Estimated by a model fitted to DFT

- P6/mmm YSi2(10-10) on Pm-3m ZrRh3(100): surrogate r2SCAN+rVV10 separation work 5.99 J/m^2
- Ni3Sn4(100) (C2/m) on top of Er(0001) (P63/mmc): surrogate r2SCAN+rVV10 separation work 3.45 J/m^2
- Zr3Te(100) (I-4) on top of HfRu(100) (Pm-3m): surrogate r2SCAN+rVV10 separation work 4.37 J/m^2
- I4/mmm Pa(101) on P63mc MgTe(10-10): surrogate r2SCAN+rVV10 (remark: this method failed a lab check: work of separation) separation work 1.21 J/m^2
- Im-3m Mo(110) on P42/nmc HfO2(100): surrogate r2SCAN+rVV10 (remark: this method failed a lab check: work of separation) separation work 1.97 J/m^2
- Ti3AlN(100) (Pm-3m) on top of Al(110) (Fm-3m): surrogate r2SCAN+rVV10 separation work 2.32 J/m^2
- Cu3NbSe4(110) (P-43m) on top of CuInS2(110) (I-42d): surrogate r2SCAN+rVV10 separation work 0.75 J/m^2
- Tc(0001) (P63/mmc) on top of Ru(10-10) (P63/mmc): surrogate r2SCAN+rVV10 separation work 5.65 J/m^2
- Ni3N(10-11) (P6322) on top of RbGeI3(100) (Pm-3m): surrogate r2SCAN+rVV10 (remark: this method failed a lab check: work of separation) separation work 1.6 J/m^2
- La(001)/ZnF2(110): surrogate r2SCAN+rVV10 (remark: this method failed a lab check: a work of adhesion's change between two substrates) ideal work of separation (W_sep) 2.3 J/m^2
- Rb2P3(111) (Fmmm) on top of ZrO2(111) (Fm-3m): surrogate r2SCAN+rVV10 separation work 0.57 J/m^2
- P63/mmc Pt2Si3(10-10) on P63/mmc Co(10-11): surrogate r2SCAN+rVV10 separation work 3.67 J/m^2
- I41/amd ScPO4(110) on P4/ncc Sr3SiO5(110): surrogate r2SCAN+rVV10 separation work 1.22 J/m^2
- Pnnm PtGe2(010) on I4/mcm Ba3TiS5(001): surrogate r2SCAN+rVV10 (remark: this method failed a lab check: work of separation) separation work 0.96 J/m^2
- Hf(0001)/corundum-type Al2O3(0001): surrogate r2SCAN+rVV10 (remark: this method failed a lab check: a work of adhesion's change between two substrates) ideal work of separation (W_sep) 1.85 J/m^2
- IrO2(100) (P42/mnm) on top of Ti5Si3(10-11) (P63/mcm): surrogate r2SCAN+rVV10 separation work 5.51 J/m^2
- PtSn2(111) (Fm-3m) on top of YGe3(001) (Cmcm): surrogate r2SCAN+rVV10 separation work 1.23 J/m^2
- CuAu(101) on N-ended TaN(11−21) (ε-TaN structure): surrogate r2SCAN+rVV10 (remark: this method has passed no lab check, and failed one on pairs that react) ideal work of separation (W_sep) 2.17 J/m^2
- Nb3Sn(100) (Pm-3n) on top of Mg(10-10) (P63/mmc): surrogate r2SCAN+rVV10 separation work 2.33 J/m^2
- TaB2(10-11) (P6/mmm) on top of PbSe(110) (Fm-3m): surrogate r2SCAN+rVV10 (remark: this method failed a lab check: work of separation) separation work 1.12 J/m^2
- TiN(001) on SiO2(111) (α-cristobalite structure): surrogate r2SCAN+rVV10 (remark: this method failed a lab check: a work of adhesion's change between two substrates) ideal work of separation (W_sep) 1.52 J/m^2
- CaTi2O4(010) (Cmcm) on top of TiN(100) (Fm-3m): surrogate r2SCAN+rVV10 separation work 2.28 J/m^2
- Hf3Te2(001) (I4/mmm) on top of Sr3V2O8(01-12) (R-3m): surrogate r2SCAN+rVV10 (remark: this method failed a lab check: work of separation) separation work 0.4 J/m^2
- CaAg(001) (Cmcm) on top of CdS(100) (F-43m): surrogate r2SCAN+rVV10 (remark: this method failed a lab check: work of separation) separation work 1.66 J/m^2
- I4/mmm WSi2(110) on Pm-3m LaB6(111): surrogate r2SCAN+rVV10 separation work 2.39 J/m^2
- AlGaN2(010) (Pmc21) [wurtzite (10-10)] on top of 6H SiC(0001)B: surrogate r2SCAN+rVV10 separation work 2.98 J/m^2
- CuAl2(101) (I4/mcm) on top of Sr2NBr(10-11) (R-3m): surrogate r2SCAN+rVV10 (remark: this method failed a lab check: work of separation) separation work 0.56 J/m^2
- NaMgF3(001) (Pnma) on top of Gd3NbO7(100) (Cmcm): surrogate r2SCAN+rVV10 separation work 1.48 J/m^2
- ZrRh3(110) (Pm-3m) on top of Ge(100) (Fd-3m): surrogate r2SCAN+rVV10 (remark: this method failed a lab check: work of separation) separation work 3.61 J/m^2
- Zr(10-10) (P63/mmc) on top of Mg2V2O7(001) (P-1): surrogate r2SCAN+rVV10 (remark: this method failed a lab check: work of separation) separation work 3.01 J/m^2
- Cs2SnCl6(100) (Fm-3m) on top of CaZnF4(001) (I41/a): surrogate r2SCAN+rVV10 separation work 0.23 J/m^2
- HfB2(11-20) (P6/mmm) on top of CuGaSe2(103) (I-42d): surrogate r2SCAN+rVV10 (remark: this method failed a lab check: work of separation) separation work 1.93 J/m^2